Machine-learning estimates for known or invented materials:

Calculations on the monoclinic Co2Sb3Te6 (111) surface [#12] with ML-DFT-r2SCAN yield a γ_surf of 0.25 J m-2.

With ML-r²SCAN+rVV10 with HSE06 band edges, we obtain for the Ru(10-10)/1L MoS2 contact (remark: this method failed a lab check) a φ_Bn of 0.83 eV.